formula & space group & method & imaginary dielectric function ε$_{2}$ (interband only) at 1.5 eV \\
\hline
ordered Al$_{0.5}$Sc$_{1.5}$N & P6$_{3}$/mmc, #194 & ML-r²SCAN & 15 \\
Hf$_{2}$CuPd$_{9}$Ru$_{5}$ & Pmm2, #25 & ML-r²SCAN & 41 \\